HfBa3F10 (space group Cmcm), Nb_{Hf} defect
functional: ML-r²SCAN with HSE06 band edges
remark: further charges may be stable
transition level above valence band (+1/0): 4.92 eV

Sc7Au8YS16 (space group R-3m), vanadium substitutional on Y
functional: ML-r²SCAN+rVV10 with HSE06 band edges
remark: further charges may be stable
transition level above valence band (+1/0): 0.15 eV

YAsO4 (space group Cmcm), H_{i} defect
functional: ML-r²SCAN with HSE06 band edges
remark: further charges may be stable
transition level above valence band (+1/0): 4.07 eV

BiSbSeS2 (space group Pnma), S_{Sb} defect
functional: ML-DFT-HSE06
remark: further charges may be stable
transition level above valence band (+1/0): 0.80 eV

Ca3Si8P14 (space group P2_1/c), S_{P} defect
functional: ML-r²SCAN with HSE06 band edges
remark: further charges may be stable
transition level above valence band (+1/0): 1.13 eV

Rh2HgSe4 (space group Fd-3m), Tb_{Hg} defect
functional: ML-DFT-HSE06
remark: further charges may be stable; 4f levels left out
transition level above valence band (+1/0): 0.97 eV

CaMg3SiN4 (space group I41/a), Na on Ca's site
functional: ML-r²SCAN with HSE06 band edges
remark: further charges may be stable
transition level above valence band (+1/0): 0.25 eV

SnIn4Se7 (space group Pc), In_{Sn} defect
functional: ML-DFT-HSE06
remark: further charges may be stable
transition level above valence band (+1/0): 1.05 eV

Cd4OS3 (space group Pmn21), interstitial Li
functional: ML-DD-RSH-CAM
remark: further charges may be stable
transition level above valence band (+1/0): 2.38 eV

GaN (space group P6_3mc), N_{i} defect
functional: ML-r²SCAN+rVV10 with HSE06 band edges
remark: further charges may be stable
transition level above valence band (+1/0): 2.03 eV

Al4GaSb5 (space group Imm2), P_{Al} defect
functional: ML-DD-RSH-CAM
remark: further charges may be stable
transition level above valence band (+1/0): 0.89 eV

KNaLaNbO5 (space group P4/nmm), Cr on Nb's site
functional: ML-DFT-HSE06
remark: further charges may be stable
transition level above valence band (+1/0): 1.51 eV

MgTe (space group P6_3mc), Al_{Mg} defect
functional: ML-DFT-HSE06
remark: further charges may be stable
transition level above valence band (+1/0): 2.86 eV

Pu4Ge3C6N9 (space group I4/m), N_{i} defect
functional: ML-DFT-HSE06
remark: further charges may be stable
transition level above valence band (+1/0): 0.46 eV

NdPS (space group Pnma), Cl_{S} defect
functional: ML-DFT-HSE06
remark: further charges may be stable; 4f levels left out
transition level above valence band (+1/0): 0.72 eV

W3Se2S4 (space group P3m1), Se_{i} defect
functional: ML-r²SCAN with HSE06 band edges
remark: further charges may be stable
transition level above valence band (+1/0): 0.12 eV